Machine-learning estimates, not calculations

[surrogate HSE06] polar orthorhombic HfO2, complex of Cu on the Hf site and a W atom occupying a Hf site (remark: shallow levels aren't counted): energy of the -3/-4 transition above the valence band top = 5.23 eV